Properties predicted by machine learning for possibly hypothetical materials.

Formula  Symmetry  Method  Refractive index at 589 nm (along c)
AuBi3CsIn3Pt6Zr6  P21/c, monoclinic  ML-r2SCAN shifted to the HSE06 gap  4.69
ClH6N3OSi5  Pnma, orthorhombic  ML-r2SCAN+rVV10 shifted to the HSE06 gap  1.82
ErNi2ScO5  P-1  ML-r2SCAN+U shifted to the HSE06 gap  2.10
ClI2K3  P-3m1, trigonal  ML-r2SCAN shifted to the HSE06 gap+SOC  1.71
H9KRbRe  Pnma, orthorhombic  ML-r2SCAN shifted to the HSE06 gap  1.75
Mg2Sn2BiSe4I2Br  P-1  ML-r2SCAN shifted to the HSE06 gap+SOC  3.47
As2BeSi  I-42d, tetragonal  ML-r2SCAN shifted to the HSE06 gap  3.34
CaIr2O8Sr  P-3m1, trigonal  ML-r2SCAN shifted to the HSE06 gap  2.73
Dy2HfTe5  Cmcm, orthorhombic  ML-r2SCAN+rVV10 shifted to the HSE06 gap  3.77
BaSrCa6P4O2  I4mm  ML-r2SCAN+rVV10 shifted to the HSE06 gap  2.82
Na2NpF6  Cc  ML-r2SCAN+U shifted to the HSE06 gap  1.51
K2Cd5As4  Cmcm  ML-r2SCAN shifted to the HSE06 gap  3.97
YLaO3  Pnma  ML-r2SCAN shifted to the HSE06 gap  2.02
Ag2HfF6  P-31m  ML-r2SCAN shifted to the HSE06 gap  1.59
Fr2KVF6  P-1  ML-r2SCAN+U shifted to the HSE06 gap  1.55
F6KLiTh  P-3, trigonal  ML-r2SCAN shifted to the HSE06 gap  1.50
MgOSZn  Cmcm, orthorhombic  ML-r2SCAN shifted to the HSE06 gap  2.18
Tl2SiS3  P21/c  ML-r2SCAN shifted to the HSE06 gap  2.73
LiNaO4Se  I-4, tetragonal  ML-r2SCAN shifted to the HSE06 gap  1.55
Cs2Hg2LuS6Sc  Cmcm, orthorhombic  ML-r2SCAN shifted to the HSE06 gap  2.53
Ba3GaLa3O12Sc2  Cc, monoclinic  ML-r2SCAN shifted to the HSE06 gap  2.04
Ag2Br6Sn  R-3, rhombohedral  ML-r2SCAN+rVV10 shifted to the HSE06 gap  2.20
C4H9TaO3  P212121  ML-r2SCAN+rVV10 shifted to the HSE06 gap  1.77
Pd3S6SnTl2  P-3m1, trigonal  ML-r2SCAN shifted to the HSE06 gap  3.89